Sr$_{10}$Bi$_{5}$Sb$_{4}$Os$_{2}$O$_{16}$ (P-31m, No. 162) | ML-HSE06 | formation enthalpy -1.89 eV atom⁻¹
RhPd$_{4}$Zn$_{4}$Zr (R3m, No. 160) | ML-HSE06+D3 | formation enthalpy -0.62 eV atom⁻¹
ordered Na$_{0.4}$Li$_{1.6}$O (C2/m, No. 12) | ML-r²SCAN | formation enthalpy -1.81 eV atom⁻¹
Na$_{2}$Ca$_{2}$P$_{6}$O$_{18}$·2H$_{2}$O (P2$_{1}$/c, No. 14) | ML-r²SCAN | formation enthalpy -2.37 eV atom⁻¹